Learned estimates of DFT results for real and hypothetical materials (not calculations).

| Compound | Method | Remark | Electron barrier [eV] |
|---|---|---|---|
| R-3c Ti2O3(11-20) on P21/c La2SiO5(10-1) | ML-r²SCAN+rVV10 with HSE06 band edges | this method failed a lab check | 1.9 |